Ti<sub>3</sub>Pd<sub>2</sub>Cu (space group P4/mmm, tetragonal) / ML-DFT (r2SCAN) / highest plasma frequency: 4.64 eV
C4H10SeS2Br4 (space group P1) / ML-r2SCAN+rVV10 shifted to the HSE06 gap / efficiency of an ideal solar cell 0.5 μm thick by direct absorption: 6.4 %
CaZn<sub>3</sub>Te<sub>4</sub> (space group I-42m, tetragonal) / ML-DFT (r2SCAN) / size of hydrostatic d: 0.00 pC/N
MgZn<sub>6</sub>As (space group R-3, rhombohedral) / ML-DFT (r2SCAN) / permittivity at 633 nm (ε2): 34.3